{"compound": "amorphous Y0.9La0.1O1.5 on SiGe3", "method": "ML-r²SCAN with hybrid band edges", "remark": "a learned potential made the glass; this method failed a lab check", "conduction band discontinuity (insulator relative to the semiconductor) [eV]": 2.21}
{"compound": "amorphous Si0.8Sc0.2O1.16N0.5 on Ge", "method": "ML-r²SCAN with hybrid band edges", "remark": "a learned potential made the glass; this method failed a lab check", "conduction band discontinuity (insulator relative to the semiconductor) [eV]": 3.39}